Calculated results with some random noise added

1. monoclinic HfO2 (P21/c), In on Hf's site next to Si on Hf's site: approximate hybrid DFT (HSE06) (remark: some electrons of In_Hf–Si_Hf(-2) may be the host's own) (-/2-) thermodynamic transition level above the valence band edge 4.71 eV
2. hexagonal BN, C incorporated on the B sublattice next to Al incorporated on the B sublattice (C(B)–Al(B)): approximate hybrid DFT (HSE06) (remark: some electrons of Al_B–C_B(-2) may be the host's own; the host may rearrange around Al_B–C_B(-2)) (-/2-) thermodynamic transition level above the valence band edge 5.11 eV